Machine-learning estimates for possibly hypothetical materials (not first-principles results):

1. lanthanum dimolybdate [P-1, #2], La diffusion via vacancies, ion charge: 3, path: the easiest: ML-r²SCAN on a learned potential's paths migration barrier E<sub>m</sub> 2.4 eV